Estimates from a network trained on simulations for materials that may not exist (not calculations).

[ML-DFT (r2SCAN)] Fe4Si (space group C2/m), neutral Si vacancy (V_Si), silicon chemical potential at its upper limit: formation energy E_f = 2.5 eV